Predictions of a model fitted to DFT for materials that may not exist

We ran ML-r2SCAN shifted to the HSE06 gap on Sc4Al3GaN8 in Pnnm and found that its long-wavelength limit of the optical refractive index n∞ is 2.4. We ran ML-r2SCAN+rVV10 shifted to the HSE06 gap on Cs8RbEu2P4SeS17 in Ibam and found that its long-wavelength limit of the optical refractive index n∞ is 2.0. We ran ML-r2SCAN+rVV10 shifted to the HSE06 gap on Tl2HfAt5Cl in I4mm and found that its long-wavelength limit of the optical refractive index n∞ is 2.5. We ran ML-r2SCAN shifted to the HSE06 gap + spin-orbit coupling on Pa(SO4)2Cl in P-3m1 and found that its long-wavelength limit of the optical refractive index n∞ is 1.9. We ran ML-r2SCAN shifted to the HSE06 gap on MgTa2N4 in Pnma and found that its long-wavelength limit of the optical refractive index n∞ is 3.0. We ran ML-r2SCAN shifted to the HSE06 gap on LuTa3O9 in P21/m and found that its long-wavelength limit of the optical refractive index n∞ is 2.1. When BiTlO2 in P63/mmc is calculated with ML-r2SCAN shifted to the HSE06 gap, the long-wavelength limit of the optical refractive index n∞ is 2.6. We ran ML-r2SCAN+rVV10 shifted to the HSE06 gap on Ca5Al8B12Se35 in P3 and found that its long-wavelength limit of the optical refractive index n∞ is 2.4. We ran ML-r2SCAN+rVV10 shifted to the HSE06 gap on Li2CuSb in F-43m and found that its long-wavelength limit of the optical refractive index n∞ is 3.6. When Li2BiAlS4 in Pmn21 is calculated with ML-r2SCAN shifted to the HSE06 gap + spin-orbit coupling, the long-wavelength limit of the optical refractive index n∞ is 2.5. When C8H18Sb2NiS2 in Pc is calculated with ML-r2SCAN+rVV10 shifted to the HSE06 gap, the long-wavelength limit of the optical refractive index n∞ is 2.0. When CrSn5O12 in C2 is calculated with ML-r2SCAN+U shifted to the HSE06 gap, the long-wavelength limit of the optical refractive index n∞ is 2.1.